Surrogate-model predictions

Calculations on MnO2(110) [P42/mnm] on a RbH(100) [Fm-3m] substrate with estimated r²SCAN+rVV10 yield a work of separation of 1 J/m².
Calculations on TiSi2(001) [Fddd] on an InSe(0001) [P-6m2] substrate with estimated r²SCAN+rVV10 (remark: this method failed a lab check: work of separation) yield a work of separation of 0.5 J/m².
Calculations on Y(0001) on Al-ended AlB2(0001) (aluminium diboride structure) with estimated r²SCAN+rVV10 (remark: this method has passed no lab check, and failed one on pairs that react) yield a work of separation of 2.8 J/m².
Calculations on P6/mmm NdGa2(10-11) on Pnma SrZrO3(001) with estimated r²SCAN+rVV10 (remark: this method failed a lab check: work of separation) yield a work of separation of 1.6 J/m².